Surrogate-model predictions

Crystal & Space group & System & Method & Result \\
\hline
m-HfO2 & - & Zr_{Hf}–Nb_{Hf} & ML-predicted HSE06 hybrid DFT & binding energy (positive if they attract) (Nb_Hf(-1) + Zr_Hf(0) → Nb_Hf–Zr_Hf(-1)) 0.02 eV \\
cubic CeO2 & - & Sc_{Ce}–C_{O} & estimated HSE06 hybrid DFT & binding energy (positive if they attract) (C_O(+2) + Sc_Ce(-1) → C_O–Sc_Ce(+1)) 1.48 eV \\
ZnSe & - & Li_{i}–F_{Se} & ML-estimated HSE06 hybrid DFT & binding energy (positive if they attract) (F_Se(-1) + Li_i(+1) → F_Se–Li_i(0)) 0.89 eV \\
4H-SiC & P6_3mc, hexagonal & Lu_{Si}–Be_{Si} & ML-predicted HSE06 hybrid DFT & binding energy (positive if they attract) (Be_Si(0) + Lu_Si(0) → Be_Si–Lu_Si(0)) 1.38 eV \\
GaP & - & Zn_{Ga}–La_{Ga} & ML-estimated HSE06 hybrid DFT & binding energy (positive if they attract) (between neutral defects) 0.2 eV \\
Si & - & Mn_{i}–Te_{Si} & ML-predicted HSE06 hybrid DFT & binding energy (positive if they attract) (Te_Si(0) + Mn_i(0) → Te_Si–Mn_i(0)) 0.8 eV \\
wurtzite ZnO & - & K on Zn's site next to interstitial Cu & ML-predicted HSE06 hybrid DFT & binding energy (positive if they attract) (between neutral defects) 3.3 eV \\
α-quartz SiO2 & P3221 & As on O's site next to Te on O's site & ML-predicted HSE06 hybrid DFT & binding energy (positive if they attract) (As_O(0) + Te_O(0) → As_O–Te_O(0)) 1.02 eV \\
monoclinic Ga2O3 & - & Te_{O}–Li_{Ga} & ML-HSE06 hybrid DFT & binding energy (positive if they attract) (Li_Ga(-2) + Te_O(0) → Li_Ga–Te_O(-2)) 0.63 eV \\
zinc-blende CdTe & F-43m & Ga on Cd's site next to Mn on Cd's site & ML-estimated HSE06 hybrid DFT & binding energy (positive if they attract) (Fermi level at mid-gap) 0.11 eV \\
hexagonal La2O3 & P-3m1, trigonal & N_{O}–Ag_{La} & ML-HSE06 hybrid DFT & binding energy (positive if they attract) (Fermi level at the conduction band's bottom) -0.09 eV \\
Ge & - & Se_{Ge}–Br_{Ge} & ML-HSE06 hybrid DFT & binding energy (positive if they attract) (Br_Ge(+1) + Se_Ge(+2) → Br_Ge–Se_Ge(+3)) 0.9 eV \\
alpha-Al2O3 & R-3c, rhombohedral & K_{i}–In_{Al} & estimated HSE06 hybrid DFT & binding energy (positive if they attract) (In_Al(0) + K_i(+1) → In_Al–K_i(+1)) 0.11 eV \\
cuprite Cu2O & - & Fe_{i}–Cl_{i} & estimated HSE06 hybrid DFT & binding energy (positive if they attract) (Fermi level at mid-gap) 0.93 eV \\
beta-Si3N4 & - & Si_{N}–Sc_{Si} & ML-estimated HSE06 hybrid DFT & binding energy (positive if they attract) (Fermi level at the conduction band's bottom) -0.81 eV \\
cubic boron arsenide & - & Cu substitutional on B adjacent to a Sn substitutional on B & estimated HSE06 hybrid DFT & binding energy (positive if they attract) (Cu_B(0) + Sn_B(+1) → Cu_B–Sn_B(+1)) 0.22 eV \\
BN & F-43m & O on N's site next to interstitial Na & estimated HSE06 hybrid DFT & binding energy (positive if they attract) (O_N(0) + Na_i(+1) → O_N–Na_i(+1)) 0.56 eV \\
GaAs & - & Cr_{i}–Cu_{Ga} & estimated HSE06 hybrid DFT & binding energy (positive if they attract) (between neutral defects) 2.14 eV \\
zinc-blende GaSb & F-43m & Li on Ga's site next to interstitial Cu & ML-HSE06 hybrid DFT & binding energy (positive if they attract) (between neutral defects) 1.44 eV \\
anatase TiO2 & I4_1/amd, tetragonal & N_{i}–Cl_{O} & ML-predicted HSE06 hybrid DFT & binding energy (positive if they attract) (Fermi level at the conduction band's bottom) 0.16 eV \\
InGaZnO4 & P2/m, monoclinic & Co_{i}–Ba_{Zn}, atomically ordered alloy & ML-HSE06 hybrid DFT & binding energy (positive if they attract) (Ba_Zn(0) + Co_i(+1) → Ba_Zn–Co_i(+1)) 0.05 eV \\
InP & - & P_{In}–Hf_{In} & estimated HSE06 hybrid DFT & binding energy (positive if they attract) (Hf_In(+1) + P_In(+1) → Hf_In–P_In(+2)) -0.17 eV \\
cubic diamond (C) & - & Se_{C}–O_{C} & ML-estimated HSE06 hybrid DFT & binding energy (positive if they attract) (O_C(-1) + Se_C(0) → O_C–Se_C(-1)) 5.28 eV \\
α-BeO & - & Zn_{Be}–As_{O} & ML-HSE06 hybrid DFT & binding energy (positive if they attract) (between neutral defects) 0.57 eV \\
HfSiO4 & I4_1/amd, tetragonal & K_{i}–Mg_{Si} & estimated HSE06 hybrid DFT & binding energy (positive if they attract) (Mg_Si(-2) + K_i(+1) → Mg_Si–K_i(-1)) 1.22 eV \\
wurtzite GaN & P63mc & Ca on Ga's site next to Te on N's site & surrogate HSE06 hybrid DFT & binding energy (positive if they attract) (Fermi level at mid-gap) 0.59 eV \\
bixbyite In2O3 & Ia-3 & As on O's site next to Li on In's site & surrogate HSE06 hybrid DFT & binding energy (positive if they attract) (As_O(+5) + Li_In(-1) → As_O–Li_In(+4)) 5.04 eV \\
cubic Y2O3 & - & Be_{i}–Sn_{Y} & ML-HSE06 hybrid DFT & binding energy (positive if they attract) (Sn_Y(-1) + Be_i(+2) → Sn_Y–Be_i(+1)) 1.4 eV \\
HfZrO4 & Pc & Mn on Zr's site next to interstitial Be, an ordered alloy & estimated HSE06 hybrid DFT & binding energy (positive if they attract) (Mn_Zr(-2) + Be_i(+2) → Mn_Zr–Be_i(0)) 1.57 eV \\
tetragonal GeO2 & - & C_{i}–C_{O} & estimated HSE06 hybrid DFT & binding energy (positive if they attract) (between neutral defects) 4.33 eV \\
wurtzite AlN & P63mc & Na on Al's site next to Ta on Al's site & ML-predicted HSE06 hybrid DFT & binding energy (positive if they attract) (Na_Al(-1) + Ta_Al(+2) → Na_Al–Ta_Al(+1)) 1.44 eV \\
2H-MoS2 & - & Li_{i}–Cu_{i} & ML-estimated HSE06 hybrid DFT & binding energy (positive if they attract) (Fermi level at mid-gap) -0.26 eV \\